Estimated by a model fitted to DFT

estimated r2SCAN+rVV10 run on film of face-centered cubic aluminum(100) on orthorhombic zirconium digermanide (010) finished: work of separation = 2.5 J/m²
estimated r2SCAN+rVV10 run on film of CrVO4-type indium vanadate (011) on orthorhombic AlInN2(100) [wurtzite (11-20)] finished: work of separation = 2.4 J/m²
estimated r2SCAN+rVV10 run on Pm-3m ThRh3(111) on Pm-3m CoGa(110) finished: work of separation = 3.5 J/m²
estimated r2SCAN+rVV10 run on film of hexagonal dihafnium sulfide (10-10) on body-centered cubic vanadium(100) finished: work of separation = 3.2 J/m²
estimated r2SCAN+rVV10 run on film of tetragonal Mn2Au(001) on A15 Nb3Au(100) finished: work of separation = 3.7 J/m²
estimated r2SCAN+rVV10 run on P63/mmc Hf(0001) on Pnnm FeP2(010) (remark: this method failed a lab check: work of separation) finished: work of separation = 4.1 J/m²
estimated r2SCAN+rVV10 run on film of tetragonal Ti5Se4(110) on tetragonal lithium hydroxide (001) (remark: this method failed a lab check: work of separation) finished: work of separation = 0.5 J/m²
estimated r2SCAN+rVV10 run on Pmmn Ag3Sn(100) on Fd-3m HfW2(111) finished: work of separation = 3.7 J/m²
estimated r2SCAN+rVV10 run on film of face-centered cubic aluminum(111) on CsCl-type TbMg(111) finished: work of separation = 2.3 J/m²
estimated r2SCAN+rVV10 run on film of tetragonal Ta4N5(100) on tetragonal zirconium monosulfide (001) finished: work of separation = 1.3 J/m²
estimated r2SCAN+rVV10 run on film of orthorhombic Ir2Si(100) on sulvanite-type copper vanadium selenide (100) (remark: this method failed a lab check: work of separation) finished: work of separation = 2 J/m²
estimated r2SCAN+rVV10 run on film of body-centered cubic tungsten(111) on rhombohedral sodium yttrium sulfide (0001) (remark: this method failed a lab check: work of separation) finished: work of separation = 0.8 J/m²
estimated r2SCAN+rVV10 run on film of hexagonal samarium(0001) on high-temperature barium germanate (001) (remark: this method failed a lab check: work of separation) finished: work of separation = 1.2 J/m²
estimated r2SCAN+rVV10 run on W(110) on BiOCl(001) (matlockite structure) (remark: this method failed a lab check: a work of adhesion's change between two substrates) finished: work of separation = 0.6 J/m²
estimated r2SCAN+rVV10 run on film of cubic Pd3Sn(100) on tetragonal Nb3B2(100) finished: work of separation = 4.2 J/m²
estimated r2SCAN+rVV10 run on Fm-3m TaN(100) on Cmcm SrSn(111) finished: work of separation = 1.1 J/m²